ML estimates for real and hypothetical materials (not calculations)

| Compound | Symmetry | Case | Method | Remark | Result |
|---|---|---|---|---|---|
| Bi(0001) on Pd2Si(11−21) (Fe2P structure) | - | - | ML-r²SCAN+rVV10 | this method failed a lab check | work of separation 1.1 J/m² |
| Sr6Sb2O11 | P1 | - | ML-DFT-HSE06 | - | electronic permittivity 3.3 |
| ML Bi2Se3 contacted by Ag(111) | - | - | ML-r²SCAN+rVV10 | - | unrelaxed work of separation 0.8 J/m² |
| orthorhombic Fe2Ti3O7S2 | Cmc21, No. 36 | - | ML-DFT-HSE06 | - | formation energy -2.3 eV/atom |
| Hf14Y5Sb21Te60 glass | - | - | ML-r²SCAN+rVV10 | a learned potential made the glass | formation energy -0.4 eV/atom |
| AlGaAs (Al fraction 0.25)/SiGe (Ge fraction 0.59375) heterojunction grown on GaAs(110) | - | - | ML-HSE06 with spin–orbit coupling | this method failed a lab check | electron barrier from the first layer into the second -0.2 eV |
| orthorhombic Bi2S3O12 | Pbcn, No. 60 | (100) surface plane | ML-DFT-r2SCAN | - | ionization energy 8.2 eV |
| ML GeS contacted by Ta(110) | - | - | ML-r²SCAN+rVV10 | - | unrelaxed work of separation 5.1 J/m² |